These calculated values have been blurred a little, so none is exact

| Compound | Case | Functional | Binding energy of the complex formed via Sn_Hf(0) + Cu_i(+2) → Sn_Hf–Cu_i(+2) [eV] |
|---|---|---|---|
| monoclinic HfO2 | Sn substituting for Hf next to interstitial Cu | approximate HSE06 | 0.03 |